Estimates for ideal, clean interfaces

tetragonal SnF$_{4}$ (001)/hexagonal WS$_{2}$ (0001) | surrogate r²SCAN+rVV10 | work per unit area to separate the interface into two free surfaces 0.19 J/m2
α-Po (100)/monazite-type LaVO$_{4}$ (001) | surrogate r²SCAN+rVV10 (remark: this method failed a lab check: work of separation) | work per unit area to separate the interface into two free surfaces 0.39 J/m2
C40 NbGe$_{2}$ (10-10)/rock-salt NdN (100) | surrogate r²SCAN+rVV10 (remark: this method failed a lab check: work of separation) | work per unit area to separate the interface into two free surfaces 1.8 J/m2
tetragonal YSi$_{2}$ (103)/tetragonal CuAl$_{2}$ (211) | surrogate r²SCAN+rVV10 | work per unit area to separate the interface into two free surfaces 1.91 J/m2
cubic Laves phase YPt$_{2}$ (110)/tetragonal Hf$_{5}$Te$_{4}$ (110) | surrogate r²SCAN+rVV10 | work per unit area to separate the interface into two free surfaces 1.87 J/m2
hexagonal LiPd (10-10)/tetragonal Cu$_{2}$CdSnS$_{4}$ (001) | surrogate r²SCAN+rVV10 (remark: this method failed a lab check: work of separation) | work per unit area to separate the interface into two free surfaces 1.49 J/m2
Im-3m Na(100) on Fm-3m GeTe(100) | surrogate r²SCAN+rVV10 (remark: this method failed a lab check: work of separation) | work per unit area to separate the interface into two free surfaces 0.77 J/m2
orthorhombic CaBr$_{2}$ (010)/cubic K$_{2}$O (110) | surrogate r²SCAN+rVV10 | work per unit area to separate the interface into two free surfaces 0.89 J/m2
hexagonal SrAs (10-10)/hexagonal BaAgSb (0001) | surrogate r²SCAN+rVV10 | work per unit area to separate the interface into two free surfaces 0.72 J/m2
chalcopyrite AgAlTe$_{2}$ (101)/cubic SrTiO$_{3}$ (110) | surrogate r²SCAN+rVV10 | work per unit area to separate the interface into two free surfaces 0.98 J/m2
hexagonal Re (0001)/hexagonal TiSe (10-10) | surrogate r²SCAN+rVV10 | work per unit area to separate the interface into two free surfaces 2.83 J/m2
fcc Pd (110)/cubic V$_{3}$Sn (100) | surrogate r²SCAN+rVV10 | work per unit area to separate the interface into two free surfaces 4.54 J/m2
half-Heusler VFeSb (100)/chalcopyrite MgGeP$_{2}$ (001) | surrogate r²SCAN+rVV10 | work per unit area to separate the interface into two free surfaces 2.41 J/m2
interface between TiAl (101) and ζ-Fe2N-type Mo$_{2}$C (101) | surrogate r²SCAN+rVV10 (remark: this method has passed no lab check, and failed one on pairs that react) | reversible work per unit area to separate the interface into two free surfaces 4.27 J/m2
P-3m1 HfS2(0001) on Pnnm CaCl2(010) | surrogate r²SCAN+rVV10 | work per unit area to separate the interface into two free surfaces 0.17 J/m2
Fm-3m NbN(100) on Pm-3m Pd3Sn(100) | surrogate r²SCAN+rVV10 | work per unit area to separate the interface into two free surfaces 2.58 J/m2